Surrogate-model predictions for known or invented materials.

We ran ML-r2SCAN meta-GGA on the (001) surface of SrZn₂C₂ (I4/mmm, tetragonal) and found that its workfunction is 2.24 eV. When the junction between β-Al₀.₇₅Ga₁.₂₅O₃ and β-Al₀.₇₅In₀.₅Ga₀.₇₅O₃, (001) orientation, at the in-plane lattice constant of β-Al₀.₇₅Ga₁.₂₅O₃ is calculated with an ML model of a dielectric-dependent hybrid with spin–orbit coupling (remark: this method failed a lab check), the valence-band offset (β-Al₀.₇₅Ga₁.₂₅O₃ minus β-Al₀.₇₅In₀.₅Ga₀.₇₅O₃) is -0.27 eV.